Estimates, from a fitted model

For each compound: ML-estimated volume per atom [Å³]; ML-estimated Debye temperature [K]; ML-estimated total thermal conductivity [W/(m K)]
Cd4Sb2O, 23.2 162 1.09
ZrFe4Si1.2Sn0.8, 14.08 399 7.4
NbGa2, 16.36 390 15.7
monoclinic Na2SrTa3O9 (P21/c), 12.72 464 2.36
KCu(SO4)F (C2/c), 13.36 351 2.02
Pr2Co2SiN, 17.72 302 3.92
Rb2CdH2Cl4O, 22.8 175 0.68
Ti10Te2H22PbCl4, 11.16 368 2.15
Ca3In5, 27.5 235 21.3
Sr3Mn2O7, 12.54 481 2.38
LaSnO3F, 14.23 392 3.47
W5Si, 15.03 342 16.8
Li7Cl3O2, 12.41 559 3.58
NbRhP, 14.03 370 9.4
Cu3B7ClO13, 9.01 755 10.2
MnC2O6N10H14Cl2, 10.28 303 1.73
La3Nb6Au5, 21.1 187 13.1
B2CEr, 10.67 566 30.4
SrCa2MgSi2O8, 12.10 597 2.59
Sr4Co3B3CO15, 11.63 454 2.29
RbLiH4S2Cl2O6, 14.86 247 0.88
TaAg2, 16.93 252 37.6
CsTiPO5, 14.70 450 2.01
VSbAg5O7, 13.76 248 0.89